Properties predicted by machine learning for known or invented materials (not first-principles results):

compound  method  remark  density [g/cm³]
amorphous Zr–Na–O–N (29.9 at.% Zr, 11.6 at.% Na, 43.8 at.% O and 14.6 at.% N)  ML-r2SCAN+rVV10  a learned potential made the glass  4.9
amorphous FeNiP (atomic ratio Fe:Ni:P = 48:44:8)  ML-r2SCAN  a learned potential made the glass  8.0
amorphous Si–Al–Ca–O–N (23.2 at.% Si, 12.9 at.% Al, 1.9 at.% Ca, 50.1 at.% O and 11.8 at.% N)  ML-r2SCAN+rVV10  a learned potential made the glass  2.7
amorphous Ti72Ca28 oxynitride with 17% N  ML-r2SCAN+rVV10  a learned potential made the glass  3.7
amorphous AsSbTeSe (atomic ratio As:Sb:Te:Se = 23:17:25:35)  ML-r2SCAN+rVV10  a learned potential made the glass  5.2
amorphous Hf56Al40Y4 oxide  ML-r2SCAN+rVV10  a learned potential made the glass  7.3
amorphous Cu58Bi25Mg17 oxide  ML-r2SCAN+rVV10  a learned potential made the glass  6.4
amorphous Al47Sn39Mg14 oxide  ML-r2SCAN+rVV10  a learned potential made the glass  4.8
amorphous SnGeTeSe (atomic ratio Sn:Ge:Te:Se = 7:24:22:47)  ML-r2SCAN+rVV10  a learned potential made the glass  4.8
amorphous Ti–W–Bi–O (14.3 at.% Ti, 8.9 at.% W, 8.6 at.% Bi and 68.2 at.% O)  ML-r2SCAN+rVV10  a learned potential made the glass  6.1
amorphous Mg35Al33Hf32 oxide  ML-r2SCAN+rVV10  a learned potential made the glass  5.7
amorphous InSiTeS (atomic ratio In:Si:Te:S = 50:9:31:10)  ML-r2SCAN+rVV10  a learned potential made the glass  5.6
amorphous Ni76Hf24  ML-r2SCAN  a learned potential made the glass  11.3
amorphous Hf–La–Al–Si–O (16.7 at.% Hf, 12.3 at.% La, 5.4 at.% Al, 1.8 at.% Si and 63.7 at.% O)  ML-r2SCAN+rVV10  a learned potential made the glass  7.2
amorphous Ge–Zr–O–N (39.9 at.% Ge, 1.7 at.% Zr, 8.8 at.% O and 49.6 at.% N)  ML-r2SCAN+rVV10  a learned potential made the glass  4.8
amorphous La–Sc–Si–Zr–O (22.4 at.% La, 9.7 at.% Sc, 3.9 at.% Si, 2.7 at.% Zr and 61.3 at.% O)  ML-r2SCAN+rVV10  a learned potential made the glass  5.5
amorphous GaGeSbTe (atomic ratio Ga:Ge:Sb:Te = 8:13:41:38)  ML-r2SCAN+rVV10  a learned potential made the glass  5.8
amorphous Ag97Al3 oxide  ML-r2SCAN+rVV10  a learned potential made the glass  7.7
amorphous Si–Ga–O (19.5 at.% Si, 16.6 at.% Ga and 63.9 at.% O)  ML-r2SCAN+rVV10  a learned potential made the glass  3.2
amorphous As35S49Se16  ML-r2SCAN+rVV10  a learned potential made the glass  3.3
amorphous Si70Al20La10 oxide  ML-r2SCAN+rVV10  a learned potential made the glass  2.8
amorphous CoLuP (atomic ratio Co:Lu:P = 81:4:15)  ML-r2SCAN  a learned potential made the glass  8.6
amorphous Te–Si–Ti–Ba–O (21.8 at.% Te, 8.2 at.% Si, 2 at.% Ti, 2 at.% Ba and 66 at.% O)  ML-r2SCAN+rVV10  a learned potential made the glass  4.8
amorphous In–Zn–Ga–O (22.1 at.% In, 16.5 at.% Zn, 4.8 at.% Ga and 56.7 at.% O)  ML-r2SCAN+rVV10  a learned potential made the glass  6.3
amorphous Si50P22Ca14Mg14 oxide  ML-r2SCAN+rVV10  a learned potential made the glass  2.5
amorphous Ga–In–Si–O (21.6 at.% Ga, 10 at.% In, 6.9 at.% Si and 61.4 at.% O)  ML-r2SCAN+rVV10  a learned potential made the glass  5.1
amorphous B–Te–O (25.6 at.% B, 12 at.% Te and 62.4 at.% O)  ML-r2SCAN+rVV10  a learned potential made the glass  3.6
amorphous SnHfSeS (atomic ratio Sn:Hf:Se:S = 15:9:37:39)  ML-r2SCAN+rVV10  a learned potential made the glass  4.5
amorphous Ga34Ta32Co23In11 oxide  ML-r2SCAN+rVV10  a learned potential made the glass  6.5
amorphous PTeSe (atomic ratio P:Te:Se = 25:70:5)  ML-r2SCAN+rVV10  a learned potential made the glass  5.1
amorphous ZrTiB (atomic ratio Zr:Ti:B = 81:15:4)  ML-r2SCAN  a learned potential made the glass  6.2
amorphous Y71Mg29 oxide  ML-r2SCAN+rVV10  a learned potential made the glass  4.7